# Neural-network predictions (not simulated directly)

With ML-r2SCAN+rVV10 with HSE06 band edges, we obtain for the point defect Oᵢ in Cd₃O₂S (Cc) (at the defect's most favorable μ limit) (remark: further charges may be stable) a formation energy with Fermi level in mid gap of 1.91 eV.

With ML-r2SCAN, we obtain for the (010) face of ScDy₂Te (Cmcm) a work function of 3.50 eV.

Calculations on the cubic ZnGa₂O₄(111)/chalcopyrite CuAlTe₂(103) interface with ML-r2SCAN+rVV10 (remark: this method failed a lab check) yield a work of separation of 2.13 J/m².

With ML-r2SCAN, we obtain for the (130) face of Bi₂Cu₄O (Cmcm) a work function of 4.21 eV.

With ML-r2SCAN, we obtain for B20-type MnGe (remark: without LO-TO splitting) a top optical phonon of 274 cm-1.

With ML-r2SCAN, we obtain for Ir₂Hg₂Ga₅TbSr (Immm) a plasma frequency of 3.76 eV.

With ML-r2SCAN, we obtain for Pb₂Li₈CS₂O₁₂ (Pc) (temperature: 300) a mean lattice thermal conductivity with one isotope of each element at 300 K by the Boltzmann equation in r2SCAN of 1.23 W/(m K).

Calculations on the trigonal MgCl₂(0001)/cubic Ge(111) interface with ML-r2SCAN+rVV10 (remark: this method failed a lab check) yield a work of separation of 0.23 J/m².

Calculations on amorphous C67H20B13 at 2.325 g/cm³ with ML-r2SCAN (remark: a learned potential made the glass) yield a static dielectric constant of 10.6.

Calculations on K₂NaN₃H₆ (P4₂/m) with ML-r2SCAN yield a bulk modulus of 19.7 GPa.

With ML-r2SCAN+rVV10 with HSE06 band edges, we obtain for the K(110)–ZnF₂(110) interface an electron barrier of 0.22 eV.

Calculations on the (101̄7) face of Pd₃Ca₄ (R3̄m) with ML-r2SCAN yield a surface energy of 0.69 J/m2.

With ML-HSE06, we obtain for the (010) face of VO₅P (Pnma) (from the bulk band edges) an ionization energy of 9.15 eV.

With ML-r2SCAN, we obtain for Hf₅₇B₂₅Ta₁₈ glass (remark: a learned potential made the glass) a density of 13.38 g/cm³.

With ML-r2SCAN+rVV10 with HSE06 band edges, we obtain for I4/mcm CuAl2(110) on P21/c HfO2(11-1) (remark: this method failed a lab check) an electron barrier of 1.20 eV.

With ML-r2SCAN, we obtain for GaCu₂Ta (P6₃/mmc) an energy of formation of -0.07 eV/atom.